# Estimates from a network trained on simulations for materials that may not exist (not calculations)

ML-DFT (r2SCAN) gives Hf6Zr3Fe5Co3Ni13 (F-43m) a DOS at the Fermi level (SOC included) of 0.73 per eV per atom.

ML-DFT (r2SCAN) gives Zr2N (P-3m1) a solar-weighted absorptance of an optically thick sample of 48.9 %.